Estimated by a model fitted to DFT

Q: What does ML-estimated HSE06 give for In on La's site next to Lu on La's site in hexagonal La2O3 [P-3m1]?
A: The binding energy (positive if they attract) (between neutral defects) is 0.14 eV.